Estimates, from a fitted model

# ML-estimated formation enthalpy [eV/atom]; ML-estimated Youngs modulus [gigapascals]
Mg<sub>3</sub>Sn<sub>2</sub>Se<sub>7</sub>, -0.9 56
Li<sub>16.42</sub>Ge<sub>0.8</sub>Si<sub>3.2</sub>, -0.26 50
TiMn<sub>2</sub>SnO<sub>6</sub>, -2.4 190
Na<sub>4</sub>RuO<sub>4</sub>, -1.6 64
sodium antimonite (NaSbO<sub>2</sub>), -1.7 51
trigonal Ni<sub>7</sub>S<sub>8</sub> (P3<sub>1</sub>21, #152), -0.47 129
Yb<sub>3</sub>Ge<sub>2</sub>Br<sub>17</sub>, -1.4 18.2
Ba<sub>5</sub>Bi<sub>17</sub>P<sub>5</sub>O<sub>43</sub>, -2.0 75
Li7S6Sb, -1.2 46.7
FeSiTe, -0.21 195
ZrTa<sub>2</sub>, -0.05 91
CrB<sub>3</sub>O<sub>6</sub>, -2.6 256
Bi10O12(SO4)3, -1.4 69
HgCl<sub>5</sub>, -0.35 13.3
As<sub>3</sub>Fe, -0.21 213
Cu3Se2Te, -0.16 44.3